Formula  Space group  Theory  no(589 nm)
In4B2OsO12  P3  ML-r2SCAN shifted to the HSE06 gap  2.19